Source of all values: a machine-learned model estimating the named method's output, not calculations or measurements. Some random noise has been added.

Q: What is the ML-estimated r2SCAN interfacial segregation energy for the N-on-Si substitution at the interface between ScRh and Si(001) (remark: an idealized interface)? A: about -2.8 eV.
Result for Sb at a site normally held by Si placed at the Cu (fcc)-on-Si(111) interface (remark: an idealized interface), ML-estimated r2SCAN level, segregation energy per dopant atom: -0.6 eV.
According to ML-estimated r2SCAN, the dopant segregation energy for Se occupying one Si site where Er (hcp) meets Si(110) (remark: an idealized interface) equals -2.13 eV.
For an extra Pt atom between lattice sites at the buried interface of ScGe-covered Si(110) (remark: an idealized interface), we find the ML-estimated r2SCAN dopant segregation energy to be about -2.2 eV.
[ML-estimated r2SCAN] The dopant segregation energy (positive if the dopant prefers the semiconductor interior to every interface site) for a single N interstitial in the interfacial region of TiNi2Ga (relaxed from COD 1522461)/Si(111) (remark: an idealized interface) is -0.14 eV.
ML-estimated r2SCAN puts the interface segregation energy (referenced to the dopant inside the semiconductor, negative if the best interface site attracts it) for a single C interstitial at the interface that Si(110) forms with HfMo2 (relaxed from COD 1522747) (remark: an idealized interface) at -2.75 eV.
When the WGe2/Si(111) heterointerface hosting Zn on a host lattice site (remark: an idealized interface) is treated with ML-estimated r2SCAN, the segregation energy (final minus initial energy as the dopant leaves the semiconductor interior for the best interface site) is -2.2 eV.
The interfacial segregation energy for Sc at an interstitial site at the interface of TiAl2 (relaxed from COD 1528043) on Si(110) (remark: an idealized interface), according to ML-estimated r2SCAN, is -2.28 eV.
Evaluating the dopant segregation energy for the Mg_Ge substitutional defect at the interface of TaGe2 (CrSi2 type) on Ge(110) (remark: an idealized interface) with ML-estimated r2SCAN gives about -1.39 eV.
For the Au interstitial at the plane of contact between Zr5Si3 and Ge(110) (remark: an idealized interface), we find the ML-estimated r2SCAN segregation energy per dopant atom to be -2.6 eV.
ML-estimated r2SCAN segregation energy per atom (most stable interface position minus a position inside the semiconductor) for an interstitial Mo atom at the interface between YGe and Ge(001) (remark: an idealized interface): -1.7 eV.
If ML-estimated r2SCAN is used for Te at a site normally held by Si at the interface between amorphous Al0.6Si0.4O1.7 and Si(001) (remark: an idealized interface; a learned potential made the glass), the resulting interface segregation energy is -0.8 eV.
Applied to an interstitial Sc atom at the interface of Si(001) with an overlayer of TiPdGe (remark: an idealized interface), ML-estimated r2SCAN gives the bulk-to-interface segregation energy as -2.2 eV.
ML-estimated r2SCAN segregation energy (energy change on moving the dopant from inside the semiconductor to its most stable interface site) for substitutional Al placed at the La-on-SiGe(110) interface (remark: an idealized interface): about -0.58 eV.
With ML-estimated r2SCAN, the dopant segregation energy (best interface site relative to the semiconductor interior, negative if the interface is preferred) for one C atom in an interstitial position at the interface of Si(110) with an overlayer of Hf (hcp) (remark: an idealized interface) is about -3.76 eV.
In the case of a single H interstitial at the boundary between Si(111) and a film of HfH2 (remark: an idealized interface), the segregation energy per dopant atom from ML-estimated r2SCAN is -1.16 eV.
What does ML-estimated r2SCAN give for the best-site segregation energy (interface minus semiconductor interior) of PdSn3 on Si(110) with C occupying one Si site at the interface (remark: an idealized interface)? about -0.4 eV.
Modelling one Sc atom in an interstitial position at the interface that Ge(001) forms with TiSi2 (remark: an idealized interface) with ML-estimated r2SCAN, one finds that the segregation energy (minimum dopant energy over interface sites minus its energy within the semiconductor) is -2.4 eV.
